{"compound": "In₂Te₂O", "space_group": "Cc", "method": "ML-r2SCAN meta-GGA", "high-frequency dielectric constant ε∞ (r2SCAN)": 7.87}
{"compound": "Zn₆Sn₃PdF₂₂", "space_group": "P1̄", "method": "ML-r2SCAN meta-GGA", "high-frequency dielectric constant ε∞ (r2SCAN)": 2.84}
{"compound": "Sr₁₂Ti₃Si₇O₁₄", "space_group": "P2₁/m", "method": "ML-r2SCAN meta-GGA", "optical dielectric constant": 6.83}
{"compound": "lead molybdate", "space_group": "P2/c", "method": "ML-HSE06, on the structure from r2SCAN", "optical dielectric constant": 5.02}
{"compound": "Ba₂MgH₄F₂", "space_group": "P4̄", "method": "ML-r2SCAN meta-GGA", "high-frequency dielectric constant ε∞ (r2SCAN)": 3.42}
{"compound": "Bi3PSe6", "space_group": "R3m", "method": "ML-r2SCAN meta-GGA", "optical dielectric constant": 16.6}
{"compound": "Na₃YBi₂Te₆", "space_group": "C2/m", "method": "ML-r2SCAN and r2SCAN+rVV10", "optical dielectric constant": 9.7}
{"compound": "zirconium molybdate", "space_group": "C2/c", "method": "ML-r2SCAN meta-GGA", "high-frequency dielectric constant ε∞ (r2SCAN)": 4.53}
{"compound": "ScTh₂PN₂S", "space_group": "R3m", "method": "ML-r2SCANh", "optical dielectric constant": 8.6}
{"compound": "Li₃AlTe₃", "space_group": "Cmmm", "method": "ML-r2SCAN meta-GGA", "high-frequency dielectric constant ε∞ (r2SCAN)": 4.89}
{"compound": "potassium tetrachlorogallate", "space_group": "Pnna", "method": "ML-HSE06 hybrid DFT", "optical dielectric constant": 2.51}
{"compound": "ZnSiAsP", "space_group": "Pna2₁", "method": "ML-r2SCAN meta-GGA", "optical dielectric constant": 10.0}
{"compound": "Cd₂ZnSe₃", "space_group": "Cmc2₁", "method": "ML-r2SCAN meta-GGA", "optical dielectric constant": 6.40}
{"compound": "KNaPtO₂", "space_group": "Pmmn", "method": "ML-HSE06 hybrid DFT", "optical dielectric constant": 3.70}
{"compound": "RbAl₃O₈", "space_group": "I4̄3m", "method": "ML-r2SCAN+U and HSE06", "optical dielectric constant": 2.20}
{"compound": "Tl₂Eu₄SeBr₈", "space_group": "I4/m", "method": "ML-HSEsol", "optical dielectric constant": 3.78}
{"compound": "Ba₈Hf₃Sn₅O₂₄", "space_group": "Pm3̄m", "method": "ML-r2SCAN meta-GGA", "optical dielectric constant": 4.15}
{"compound": "Gd₃CoO₆", "space_group": "Cmc2₁", "method": "ML-HSE06, on the structure from r2SCAN+U", "optical dielectric constant": 4.19}
{"compound": "potassium aluminate", "space_group": "P6₃/mmc", "method": "ML-r2SCAN meta-GGA", "high-frequency dielectric constant ε∞ (r2SCAN)": 3.02}
{"compound": "Rb₃MnPSe₁₃", "space_group": "P2₁", "method": "ML-r2SCAN meta-GGA", "high-frequency dielectric constant ε∞ (r2SCAN)": 6.30}
{"compound": "BaCuScSe₃", "space_group": "Pbcn", "method": "ML-HSE06 hybrid DFT", "optical dielectric constant": 7.00}
{"compound": "Ba₃AcRhO₆", "space_group": "R3̄c", "method": "ML-HSE06 hybrid DFT", "optical dielectric constant": 4.33}
{"compound": "ordered GaSb₀.₁₂₅P₀.₈₇₅", "space_group": "P6̄m2", "method": "ML-HSE06 hybrid DFT", "optical dielectric constant": 9.8}
{"compound": "K2Y2Zn4P2O13", "space_group": "Pna21", "method": "ML-r2SCAN meta-GGA", "high-frequency dielectric constant ε∞ (r2SCAN)": 3.01}